Estimated by a model fitted to DFT

Crystal & Space group & Case & Functional & Remark & Result \\
\hline
3C-SiC & - & complex of substitutional indium on the carbon sublattice and oxygen substituting for carbon & surrogate HSE06 & shallow levels aren't counted & transition level above valence band (+3/+2) 0.11 eV \\
polar orthorhombic HfO2 & - & Re_Hf-V_Hf pair & ML-predicted HSE06 & - & binding energy (positive if they attract) (Re_Hf(-3) + v_Hf(-4) → Re_Hf–v_Hf(-7)) -1.31 eV \\
m-ZrO2 & - & nearest-neighbour pair of an extra H atom between lattice sites and Si occupying one Zr site & surrogate HSE06 & - & fixed-charge binding energy for Si_Zr(0) + H_i(+1) → Si_Zr–H_i(+1) 0.7 eV \\
zinc-blende GaSb & - & La substituting Ga and migrating via a Ga vacancy in charge state -1 & ML-predicted r2SCAN & - & migration energy 2.11 eV \\
silicon & - & single Cr interstitial paired with substitutional Sb on the Si site at nearest-neighbour distance & ML-predicted HSE06 & - & binding energy (positive if they attract) (Sb_Si(+1) + Cr_i(0) → Sb_Si–Cr_i(+1)) 0.08 eV \\
GeO2 & P42/mnm & N atom at an interstitial site, q = +3, rutile & ML-predicted HSE06 & - & migration energy 1.19 eV \\
wurtzite GaN & - & Ge on Ga's site next to interstitial Fe & estimated HSE06 & shallow levels aren't counted & depth of the +3/+2 level below the CBM 2.86 eV \\
molybdenite (MoS2) & P63/mmc & nearest-neighbour configuration of the Y-on-Mo substitution and the C-on-S substitution & estimated HSE06 & - & complex binding energy for total charge -1 0.64 eV \\
crystalline InGaZnO4, with Ga and Zn ordered in rows & - & vacancy left by a missing O atom with the Sr_In substitutional defect as its nearest neighbour & ML-predicted HSE06 & shallow levels aren't counted & +1/-1 level, VBM-referenced 2.88 eV \\
zircon (ZrSiO4) & - & Ti_Si-V_O complex & estimated HSE06 & - & neutral binding energy 0.55 eV \\
wurtzite BeO & P63mc & Be vacancy beside a Fe_Be substitution & ML-HSE06 & shallow levels aren't counted & -2/-3 level relative to the VBM 8.76 eV \\
sinoite (Si2N2O) & - & In on Si's site next to P on Si's site & ML-predicted HSE06 & - & charge-conserving binding energy for In_Si(0) + P_Si(+1) → In_Si–P_Si(+1) 0.47 eV \\
bulk hexagonal BN & - & Sc at a B site beside O in place of one N atom & surrogate HSE06 & - & fixed-charge binding energy for O_N(0) + Sc_B(-1) → O_N–Sc_B(-1) 3.1 eV \\
alpha-quartz SiO2 & P3221 & nearest-neighbor pair of Y replacing a Si atom and Ge at a Si site & surrogate HSE06 & - & binding energy at E_F = mid-gap 0.01 eV \\
zinc-blende GaP & - & -3 state of substitutional La on the Ga sublattice diffusing with a Ga vacancy & ML-predicted r2SCAN & - & long-range migration barrier 2.5 eV \\
bulk 2H-WSe2 & - & Nb on W's site next to interstitial F & surrogate HSE06 & - & binding energy at E_F = the valence band's top 0.01 eV \\